These calculated values have been blurred a little, so none is exact.

Approximate r²SCAN predicts the donor level (+/0) above E_v for the B-N pair (B_Si–N_O) in quartz (SiO2) (P3221) to be 1.76 eV.
The short answer is that the approximate HSE E_seg (relative to bulk GaN) for beryllium sitting on aluminum or gallium sites where the AlN layer meets the underlying GaN(0001) (2.85×10¹⁴ per cm²) is about -0.01 eV.
For the heterojunction formed by Si0.5Ge0.5 on (110)-oriented Si (remark: the alloy is an ordered stand-in), approximate HSE gives the valence band step from Si to Si0.5Ge0.5 as about 0.53 eV.
At the approximate r²SCAN+rVV10 with HSE06 band edges level, the electron barrier height for hexagonal Ti2AlC(0001)/rhombohedral Ba3P2O8(0001) (remark: this method failed a lab check: a barrier's change between two metals on one substrate) is about 0.87 eV.
Within the approximate HSE approximation, the pairing energy (positive if bound) for neutral defects for the Ag-Cl pair (Ag_Zn–Cl_S) in zinc-blende ZnS takes the value about 3.2 eV.
The electron barrier height obtained with approximate r²SCAN+rVV10 with HSE06 band edges for Fe(110) on a Sc2Si2O7(111) substrate is about 1.5 eV.
